A fitted model's guesses (not first-principles results).

When GaGe<sub>2</sub>Te<sub>4</sub> [Cmcm] is calculated with ML-r2SCAN+rVV10, the ω<sub>p</sub>,min is 2.08 eV.

When Ga<sub>2</sub>AuRhLa [P4/nmm] is calculated with ML-DFT (r2SCAN), the plasmonic quality factor −ε<sub>1</sub>/ε<sub>2</sub> at 633 nm is 0.28.

When Zr2Cu2GeSiP2 [P-4m2] is calculated with ML-DFT (r2SCAN), the K/G is 1.55.

When FeIn2Se4 [I-42m] is calculated with ML-r2SCAN+rVV10, the energy separation between the two highest valence bands is 0.687 eV.

When Ag3TaO4 [P63mc] is calculated with ML-PBE0, the predicted direct band gap is 3.01 eV.

We ran ML-r2SCAN+rVV10 shifted to the HSE06 gap on Suzuki-phase MgNa<sub>6</sub>Br<sub>8</sub> and found that its direct-transition absorption coefficient α(589 nm) is 0.0 per μm.

We ran ML-r2SCAN+U on Cd4CrO8 [C2/m] and found that its relative change in magnetic moment per unit volumetric strain, (dM/M)/(dV/V) is 0.34.

When AlY<sub>4</sub>Se<sub>2</sub>Te [P2/m] is calculated with ML-DFT (r2SCAN), the width of the energy range where the principal components of Re ε differ in sign is 0.000 eV.